Estimates from a network trained on simulations for possibly hypothetical materials:

β-AlIn0.5Ga0.5O3/β-Al1.25In0.25Ga0.5O3 heterojunction, strained to β-Al0.25Ga1.75O3 (−201) by an ML model of a dielectric-dependent hybrid+SOC (remark: this method failed a lab check) => valence band offset (β-AlIn0.5Ga0.5O3 relative to β-Al1.25In0.25Ga0.5O3) 0.38 eV